Estimates from a network trained on simulations for materials that may not exist

compound; symmetry; method; remark; result
(11-20) rhombohedral Cr11CaN12 surface; R32, rhombohedral; ML-r2SCAN; -; surface formation energy 2.1 J m⁻²
solid solution of silicon in nickel at a temperature of 900 K; -; ML-r2SCAN; -; free energy change per solute atom on segregation from the bulk to grain boundaries -0.4 eV
InGaAs (In fraction 0.3125)/In0.625Al0.25Ga0.125As interface on a (001) GaAs substrate; -; ML-HSE06 + spin-orbit coupling; this method failed a lab check; band offset VBM(first layer) − VBM(second layer) 0.0 eV
SrIrGe; I41md; ML-HSE06; -; predicted band gap Eg 0.0 eV
melt-quenched amorphous hafnium lanthanum silicon tantalum oxide (La/(Hf+La+Si+Ta) = 0.31, Ta/(Hf+La+Si+Ta) = 0.12, Si/(Hf+La+Si+Ta) = 0.11); -; ML-r2SCAN; a learned potential made the glass; ε(0) 19
TaMoN/Si(110) stack, with Ge segregation; -; ML-r2SCAN with HSE06 band edges; this method failed a lab check; Schottky barrier Φn 0.5 eV
(001) monoclinic AlYbGe2O7 surface; P2_1, monoclinic; ML-r2SCAN; -; surface formation energy 1.2 J m⁻²
cubic Ta26YC27; Fm-3m, cubic; ML-r2SCAN; -; plasma energy ħω_p 6.2 eV